Values estimated by a neural network for possibly hypothetical materials

With ML-r2SCAN+rVV10, we obtain for the InAs3(021) surface (Cc, #9) an electron work function of 4.85 eV.
Calculations on the (102) surface of Ni3AgAl2 (P4/mmm) with ML-DFT-r2SCAN yield an electron work function of 4.64 eV.